Approximate values from a learned model for materials that may not exist.

According to ML-r2SCAN+rVV10, a-In25.4Nb10.4O64.2 (remark: a learned potential made the glass) has a density of 6.23 g/cm³.

According to ML-r2SCAN, without spin-orbit coupling, averaged at 300 K, over all directions, Li2InGaPo2Se2 (C2, no. 5) has a mean hole mass of 0.56 mₑ.